ML-DFT (r2SCAN) gives Ag₂CoS₂O₉ (212) [P4₂/mmc] a surface energy γ of 0.4 J/m^2.

ML-r²SCAN+rVV10 gives ordered Mg₀.₈Zn₀.₂S (11-20) [R3m] a surface energy γ of 0.7 J/m^2.

ML-r²SCAN+rVV10 predicts that Au₄H₃ (10-14) [R-3m] has a surface energy γ of 0.6 J/m^2.

ML-r²SCAN+rVV10 predicts that the (310) surface of Si(SeS3)2 [P42/m] has a surface energy γ of 0.2 J/m^2.

ML-DFT (r2SCAN) predicts that the (100) surface of Na7AgF56 [Fm-3m] has a surface energy γ of 0.1 J/m^2.

ML-r²SCAN+rVV10 gives PtNb (010) [Cmcm] a surface energy γ of 2.4 J/m^2.

ML-r²SCAN+rVV10 predicts that Pb₂SbBr (0001) [R-3m] has a surface energy γ of 0.3 J/m^2.

ML-DFT (r2SCAN) gives Cr₈MoTa₃ (11-20) [P3m1] a surface energy γ of 3.3 J/m^2.

ML-DFT (r2SCAN) predicts that Sn₂FeGe (130) [Cmcm] has a surface energy γ of 0.6 J/m^2.

ML-r²SCAN+rVV10 predicts that the (101) surface of SrCu2P4 [I4/mmm] has a surface energy γ of 0.8 J/m^2.

ML-DFT (r2SCAN) predicts that the (103) surface of Ti5Zn3 [P4/mmm] has a surface energy γ of 2.0 J/m^2.

ML-DFT (r2SCAN) gives Zr₄C₃N (210) [Pm-3m] a surface energy γ of 2.4 J/m^2.